the Fe6V2O9 (2-1-14) surface [P-31c, No. 163] was studied in ML-r²SCAN, where its ionization potential (IP) equals 3.45 eV.